Machine-learning estimates, not calculations

monoclinic ZrO2, H at an interstitial site directly beside a single P atom replacing Zr / ML-predicted HSE06 (remark: shallow levels aren't counted) / transition level above valence band (+2/0) 3.25 eV